Estimates for ideal, clean interfaces

compound  method  remark  work of separation per unit area [J/m^2]
cubic V₃Ge(100) covered by tetragonal Nb₅Ge₃(110)  ML-predicted r²SCAN+rVV10  -  4
orthorhombic ruthenium diphosphide (010) covered by fcc silver(111)  ML-predicted r²SCAN+rVV10  this method failed a lab check: work of separation  1.9